Surrogate-model predictions

Calculations on interstitial Ta in charge state 0 in WS2 [P63/mmc] (bulk 2H) with ML-estimated r2SCAN yield a long-range migration barrier of 1.6 eV.

With ML-predicted r2SCAN, we obtain for interstitial As with charge +1 in monoclinic HfO2 an energy barrier for diffusion (excluding formation) of 2.76 eV.

With ML-HSE06, we obtain for B(i) carrying total charge -1 in bixbyite In2O3 an activation energy for migration of 1.99 eV.

Calculations on Ru migration by the interstitial mechanism in C [Fd-3m] (diamond-cubic, charge +2) with estimated HSE06 yield a migration barrier of 3.21 eV.

Calculations on In_int, q = +3 in SiC (3C) with estimated r2SCAN yield a migration energy of 3.37 eV.

Calculations on C_i [-2] in Si3N4 (β-phase) with surrogate HSE06 yield a migration barrier of 1.11 eV.

Calculations on the interstitial Zr atom in charge state +4 in GaN [P63mc] (wurtzite) with surrogate HSE06 yield a diffusion barrier of 1.78 eV.

Calculations on the -2 state of C_O + V_O complex in monoclinic ZrO2 with ML-estimated r2SCAN yield a long-range migration barrier of 2.81 eV.